Machine-learning estimates, not calculations

O_{i} diffusion in zinc-blende GaSb (doubly negative) was studied in estimated hybrid DFT (HSE06), where its migration barrier equals 1.7 eV.
As_{i} diffusion in 4H-SiC (singly negative) was studied in ML-hybrid DFT (HSE06), where its migration barrier equals 1.74 eV.
Interstitial vanadium diffusion in garnet Y3Al5O12 (doubly positive) was studied in ML-predicted DFT (r2SCAN), where its migration barrier equals 1.22 eV.
Be migration by the vacancy mechanism in ZnSe (F-43m) (zinc-blende, on Zn's site, paired with a vacancy of Zn, charge -2) was studied in estimated hybrid DFT (HSE06), where its migration barrier equals 1.59 eV.
Vacancy-mediated Te diffusion on the O sublattice in θ-Al2O3 (net charge 0) was studied in ML-hybrid DFT (HSE06), where its migration barrier equals 4.45 eV.
Within ML-predicted hybrid DFT (HSE06), Pd migration by the interstitial mechanism in TiO2 (I41/amd) (anatase, charge +4) is found to have a migration barrier of 1.53 eV.
Interstitial vanadium diffusion in α-quartz GeO2 (triply positive) was studied in ML-predicted hybrid DFT (HSE06), where its migration barrier equals 0.9 eV.
Vacancy-mediated Te diffusion on the O sublattice in tetragonal SnO (net charge 0) was studied in estimated DFT (r2SCAN), where its migration barrier equals 2.76 eV.
Sn_{i} diffusion in zinc-blende ZnTe (singly positive) was studied in ML-predicted DFT (r2SCAN), where its migration barrier equals 0.88 eV.
Vacancy-mediated Ni diffusion on the N sublattice in WC-type TaN was studied in ML-estimated DFT (r2SCAN), where its migration barrier equals 4.75 eV.
Sn migration by the interstitial mechanism in Sc2O3 (Ia-3) (bixbyite, charge +4) was studied in ML-DFT (r2SCAN), where its migration barrier equals 2.21 eV.
Within ML-DFT (r2SCAN), Ge_{i} diffusion in wurtzite ZnO (net charge 0) is found to have a migration barrier of 0.82 eV.